| Formula | Space group | Functional | Result |
|---|---|---|---|
| Ba16In4Pd2Ru5Pt4 | Immm | ML-DFT (r2SCAN) | predicted band gap 0.00 eV |
| Li2V2Si2O9 | Pbcn | ML-r2SCAN+U | shear modulus 68 GPa |